Surrogate-model predictions

We ran ML-predicted HSE06 on Hf in place of one La atom paired with a C interstitial in rhombohedral LaAlO3 (remark: shallow levels aren't counted) and found that its +1/0 ionization level above the VBM is 3.67 eV.